Surrogate-model predictions

Calculations on a Ca atom occupying a Zr lattice site paired with a W atom occupying a Zr lattice site in monoclinic ZrO2 with estimated hybrid DFT (HSE06) yield a binding energy (positive if they attract) (Ca_Zr(0) + W_Zr(+2) → Ca_Zr–W_Zr(+2)) of 0.34 eV.
Calculations on the O–vacancy pair moving on the P sublattice in zinc-blende GaP in F-43m (2+ charge state) with estimated DFT (r2SCAN) yield a migration barrier of 2.66 eV.
With ML-hybrid DFT (HSE06), we obtain for As on O's site next to F on O's site in theta-Al2O3 in C2/m (remark: shallow levels aren't counted) a transition level above valence band (+1/0) of 2.56 eV.
Calculations on an Al atom occupying a Ca lattice site paired with a Ta atom occupying a Ca lattice site in CaF2 in Fm-3m with estimated hybrid DFT (HSE06) yield a binding energy (positive if they attract) (Al_Ca(+1) + Ta_Ca(+2) → Al_Ca–Ta_Ca(+3)) of -0.18 eV.
With ML-predicted hybrid DFT (HSE06), we obtain for a Se atom occupying an O lattice site paired with a vacant Hf site in baddeleyite-type HfO2 a binding energy (positive if they attract) (Fermi level at the conduction band's bottom) of 1.85 eV.
With ML-predicted hybrid DFT (HSE06), we obtain for W diffusing interstitially in zinc-blende ZnSe in F-43m (1+ charge state) a migration barrier of 1.05 eV.
Calculations on a vacant As site paired with a Na interstitial defect in CuAu-I ordered InGaAs2 (ordered alloy) with surrogate hybrid DFT (HSE06) yield a binding energy (positive if they attract) (v_As(+1) + Na_i(+1) → v_As–Na_i(+2)) of 0.04 eV.
Calculations on a Cl atom occupying an O lattice site paired with a Na atom occupying a Mg lattice site in rock-salt MgO with estimated hybrid DFT (HSE06) yield a binding energy (positive if they attract) (Fermi level at the conduction band's bottom) of 0.65 eV.
Calculations on a La atom occupying a Ge lattice site paired with a Be interstitial defect in rutile GeO2 in P42/mnm with surrogate hybrid DFT (HSE06) yield a binding energy (positive if they attract) (La_Ge(0) + Be_i(+2) → La_Ge–Be_i(+2)) of 0.58 eV.
Calculations on a Mn atom occupying a Ga lattice site paired with a P atom occupying a N lattice site in hexagonal GaN with ML-hybrid DFT (HSE06) (remark: shallow levels aren't counted) yield a transition level above valence band (+1/0) of 1.03 eV.
With estimated hybrid DFT (HSE06), we obtain for a Ba atom occupying a Ga lattice site paired with a vacant Ga site in zinc-blende GaAs in F-43m a binding energy (positive if they attract) (Ba_Ga(0) + v_Ga(0) → Ba_Ga–v_Ga(0)) of 1.68 eV.
Calculations on Pt on a lattice site paired with a Co interstitial defect in diamond cubic Si with ML-hybrid DFT (HSE06) yield a binding energy (positive if they attract) (Pt_Si(-1) + Co_i(+1) → Pt_Si–Co_i(0)) of 0.99 eV.
Calculations on Ni migration by the vacancy mechanism in GaSb in F-43m (zinc-blende, on Ga's site, paired with a vacancy of Ga, charge -2) with ML-estimated DFT (r2SCAN) yield a migration barrier of 1.64 eV.
With ML-hybrid DFT (HSE06), we obtain for a Hf atom occupying an In lattice site paired with In on the O site in InGaZnO4 in P2/m (ordered alloy) (remark: shallow levels aren't counted) a transition level above valence band (+1/0) of 2.01 eV.
Calculations on a Ca atom occupying a Zr lattice site paired with a vacant Hf site in HfZrO4 in Pc (ordered alloy) with estimated hybrid DFT (HSE06) (remark: shallow levels aren't counted) yield a transition level above valence band (0/-2) of 1.44 eV.
With surrogate hybrid DFT (HSE06), we obtain for a B atom occupying a Sn lattice site paired with an Y atom occupying a Sn lattice site in rutile SnO2 (remark: shallow levels aren't counted) a transition level above valence band (-1/-2) of 1.68 eV.
Calculations on an Au atom occupying a Si lattice site paired with a P atom occupying a Si lattice site in zinc-blende SiGe (ordered alloy) with estimated hybrid DFT (HSE06) (remark: shallow levels aren't counted) yield a transition level above valence band (+1/0) of 0.11 eV.
With ML-DFT (r2SCAN), we obtain for the Ge–vacancy pair moving on the Cd sublattice in zinc-blende CdTe in F-43m (neutral charge state) a migration barrier of 1.6 eV.
With ML-predicted hybrid DFT (HSE06), we obtain for a F atom occupying a C lattice site paired with a Ta atom occupying a Si lattice site in 4H-SiC a binding energy (positive if they attract) (F_C(+1) + Ta_Si(0) → F_C–Ta_Si(+1)) of 1.38 eV.
With estimated hybrid DFT (HSE06), we obtain for a Nb atom occupying a Ti lattice site paired with a P atom occupying an O lattice site in anatase (TiO2) a binding energy (positive if they attract) (Nb_Ti(+1) + P_O(-1) → Nb_Ti–P_O(0)) of 0.12 eV.
Calculations on a Ca atom occupying an Al lattice site paired with a Sc atom occupying an Al lattice site in wurtzite AlN with ML-estimated hybrid DFT (HSE06) (remark: shallow levels aren't counted) yield a transition level above valence band (+1/0) of 0.51 eV.
Calculations on La on Mo's site next to Ti on Mo's site in 2H-MoS2 in P63/mmc with estimated hybrid DFT (HSE06) yield a binding energy (positive if they attract) (La_Mo(-1) + Ti_Mo(-1) → La_Mo–Ti_Mo(-2)) of -0.02 eV.
Calculations on a C atom occupying a Cu lattice site paired with a Li atom occupying a Cu lattice site in Cu2O in Pn-3m with estimated hybrid DFT (HSE06) (remark: shallow levels aren't counted) yield a transition level above valence band (+1/0) of 1.23 eV.
With ML-hybrid DFT (HSE06), we obtain for a S atom occupying a N lattice site paired with a Zr atom occupying a Si lattice site in beta-Si3N4 (remark: shallow levels aren't counted) a transition level above valence band (-2/-3) of 5.46 eV.